Machine-learning estimates, not calculations

We ran ML-predicted r2SCAN+rVV10 on the ZnGa₂O₄(100)/TiPtGe(100) interface and found that its ideal work of separation is 2.89 J/m².

When Ba(110) on Sc-ended ScB2(0001) (aluminium diboride structure) is calculated with ML-predicted r2SCAN+rVV10 (remark: this method has passed no lab check, and failed one on pairs that react), the ideal work of separation is 1.39 J/m².

When P6/mmm YB2(10-11) on R-3 ZnSnF6(01-12) is calculated with ML-predicted r2SCAN+rVV10 (remark: this method failed a lab check: work of separation), the ideal work of separation is 1.11 J/m².

When the WSi₂(110)/PdHg(110) interface is calculated with ML-predicted r2SCAN+rVV10, the ideal work of separation is 2.76 J/m².

When the Fe₂B(001)/HfSi(110) interface is calculated with ML-predicted r2SCAN+rVV10, the ideal work of separation is 3.6 J/m².

We ran ML-predicted r2SCAN+rVV10 on the Ta₅Si₃(110)/Nb₅Ge₃(110) interface and found that its ideal work of separation is 5.89 J/m².

When the Cu(100)/LaRu₂(110) interface is calculated with ML-predicted r2SCAN+rVV10, the ideal work of separation is 3.19 J/m².

When P21212 Pd7Se4(010) on I-42d AgInS2(101) is calculated with ML-predicted r2SCAN+rVV10 (remark: this method failed a lab check: work of separation), the ideal work of separation is 1.26 J/m².

We ran ML-predicted r2SCAN+rVV10 on the Ti(0001)/YB₂(101̄1) interface and found that its ideal work of separation is 3.56 J/m².

We ran ML-predicted r2SCAN+rVV10 on the BaMg₂Bi₂(0001)/NaHF₂(011̄2) interface and found that its ideal work of separation is 0.62 J/m².

When Pm-3n V3Si(111) on F-43m BAs(111)A is calculated with ML-predicted r2SCAN+rVV10 (remark: this method failed a lab check: work of separation), the ideal work of separation is 4.29 J/m².

We ran ML-predicted r2SCAN+rVV10 on the Ti₃AlN(110)/NbP(101) interface and found that its ideal work of separation is 4.54 J/m².

We ran ML-predicted r2SCAN+rVV10 on the Sb₂Te(0001)/HgIn(011̄2) interface and found that its ideal work of separation is 0.52 J/m².

We ran ML-predicted r2SCAN+rVV10 on the Hf₃Te₂(001)/TiSi₂(010) [Cmcm] interface and found that its ideal work of separation is 1.53 J/m².

When Al-terminated γ-LiAlO2-type LiAlO₂(101) covered by Mo(110) is calculated with ML-predicted r2SCAN+rVV10 (remark: this method failed a lab check: a work of adhesion's change between two substrates), the ideal work of separation is 2.14 J/m².

When the Ta₂Si(112)/Pa(101) interface is calculated with ML-predicted r2SCAN+rVV10, the ideal work of separation is 4.12 J/m².